Estimated by a model fitted to DFT

| Compound | Theory | Remark | Work of separation [J/m²] |
|---|---|---|---|
| Pd(111)/YB₂(101̄1) interface | ML-estimated r²SCAN+rVV10 | this method has passed no lab check, and failed one on pairs that react | 3.9 |
| cubic TiN(100) on a tetragonal TaAs(001) substrate | ML-estimated r²SCAN+rVV10 | - | 2.88 |
| P63/mmc Cr2AlC(10-10) on P63/mcm Y5Ge3(10-10) | ML-estimated r²SCAN+rVV10 | - | 2.09 |
| cubic CuI(110) on an orthorhombic Y₃TaO₇(100) substrate | ML-estimated r²SCAN+rVV10 | - | 0.79 |